Surrogate-model predictions

Calculations on a V<sub>Hf</sub>-Be<sub>Hf</sub> pair in monoclinic hafnia (P2<sub>1</sub>/c) with ML-predicted HSE06 (remark: shallow levels aren't counted) yield a transition level above valence band (0/-1) of 1.6 eV. With ML-estimated HSE06, we obtain for a Mn<sub>i</sub>-Sc<sub>Hf</sub> pair in ordered Hf<sub>0.5</sub>Zr<sub>0.5</sub>O<sub>2</sub> (Pc) (chemically ordered alloy) (remark: shallow levels aren't counted) a transition level above valence band (-2/-3) of 5.51 eV. Calculations on a vanadium interstitial defect next to a substitutional As dopant in diamond cubic silicon with estimated HSE06 (remark: shallow levels aren't counted) yield a transition level above valence band (+1/0) of 0.82 eV. Calculations on Mo on Zr's site next to interstitial N in monoclinic ZrO2 (P21/c) with ML-HSE06 (remark: shallow levels aren't counted) yield a transition level above valence band (-1/-2) of 3.98 eV. With ML-HSE06, we obtain for a K<sub>i</sub>-V<sub>N</sub> pair in wurtzite aluminum nitride (P6<sub>3</sub>mc) (remark: shallow levels aren't counted) a transition level above valence band (+1/0) of 3.68 eV. With ML-HSE06, we obtain for a Ti<sub>Ga</sub>-Cu<sub>Ga</sub> pair in beta-gallium(III) oxide (C2/m) (remark: shallow levels aren't counted) a transition level above valence band (+2/+1) of 0.21 eV. Calculations on a P<sub>Si</sub>-Ag<sub>C</sub> pair in 4H-silicon carbide (P6<sub>3</sub>mc) with ML-predicted HSE06 (remark: shallow levels aren't counted) yield a transition level above valence band (0/-1) of 1.71 eV. With ML-HSE06, we obtain for a Co<sub>i</sub>-V<sub>Ga</sub> pair in zincblende gallium antimonide (remark: shallow levels aren't counted) a transition level above valence band (0/-1) of 0.08 eV. With ML-estimated HSE06, we obtain for a Sr<sub>Zn</sub>-I<sub>O</sub> pair in wurtzite zinc oxide (remark: shallow levels aren't counted) a transition level above valence band (+3/+2) of 0.03 eV. Calculations on a H<sub>i</sub>-Be<sub>Si</sub> pair in alpha-quartz silica with ML-HSE06 (remark: shallow levels aren't counted) yield a transition level above valence band (+1/0) of 0.83 eV. Calculations on Y on Al's site next to Zr on Al's site in alpha-Al2O3 (R-3c) with ML-estimated HSE06 (remark: shallow levels aren't counted) yield a transition level above valence band (+1/0) of 5.96 eV. With ML-estimated HSE06, we obtain for a Sb<sub>Mg</sub>-Na<sub>Mg</sub> pair in rocksalt magnesium oxide (remark: shallow levels aren't counted) a transition level above valence band (+1/0) of 3.34 eV. Calculations on a Cl<sub>As</sub>-Ag<sub>Ga</sub> pair in zincblende gallium arsenide with ML-predicted HSE06 (remark: shallow levels aren't counted) yield a transition level above valence band (+1/0) of 0.05 eV. With estimated HSE06, we obtain for Hf on La's site next to Te on O's site in hexagonal La2O3 (P-3m1) (remark: shallow levels aren't counted) a transition level above valence band (+3/+1) of 1.78 eV. With estimated HSE06, we obtain for a Sn<sub>Si</sub>-Mg<sub>Si</sub> pair in β-silicon nitride (P6<sub>3</sub>/m) (remark: shallow levels aren't counted) a transition level above valence band (+1/0) of 0.07 eV.